Estimated by a model fitted to DFT

Task: estimate the ML-estimated HSE06 result for interstitial Fe atoms in the +3 charge state in HfO2 in Pca21 (polar orthorhombic).
Answer: activation energy for migration 3.12 eV